Estimates for ideal, clean interfaces

At the estimated r2SCAN+rVV10 level, an orthorhombic RuGa2(010)/pyrite-type PtAs2(110) stack shows a work of separation of 2.39 J/m².
According to estimated r2SCAN+rVV10, a MAX-phase Ti2AlN(10-10)/orthorhombic MoP2(010) stack has a work of separation of 1.85 J/m².
At the estimated r2SCAN+rVV10 level, a cubic CsBr(100)/zinc-blende AlSb(100) stack shows a work of separation of 0.9 J/m².
According to estimated r2SCAN+rVV10, a tetragonal TaO2(100)/monoclinic HfZrO4(10-2) [ferroelectric hafnia (210)] stack (remark: this method failed a lab check: work of separation) has a work of separation of 2.13 J/m².